Estimates, from a fitted model

# ML-estimated elastic constant C44 [GPa]; ML-estimated mean atomic volume [Å³/atom]; ML-estimated incompressibility [GPa]; ML-estimated formation enthalpy [eV/atom]; ML-estimated thermal conductivity λ [W/(m K)]
I6 S1 Sr4 11.1, 38, 23.8, -2.04, 0.57
Sr1.12Ba0.88CoCu2S2O2 37.0, 16.6, 72, -1.61, 1.49
PbMg0.55Nb0.45O3 71, 13.0, 112, -2.19, 1.55
Mg1 Ni1 Ru1 (Fm-3m, #225) 58, 14.2, 148, -0.08, 15.8
LuRh0.8Ni1.2B2O 72, 10.9, 203, -1.23, 14.7
Ge4 Ni3 70, 14.1, 136, -0.27, 28.8
Ca3 Co1 F20 Sn3 23.2, 15.6, 24.3, -3.13, 2.04
Ru0.92Fe0.08O2 (P4_2/mnm, #136) 117, 10.4, 272, -1.13, 20.0
Au1.9Ag0.1Pb0.951 22.7, 21, 93, -0.02, 18.6
Pt0.68Ru0.32 146, 14.6, 295, 0.02, 84
NdAlGeO5 65, 12.0, 143, -3.08, 3.36
Hf0.73Y0.27O1.909 88, 12.1, 177, -3.89, 2.62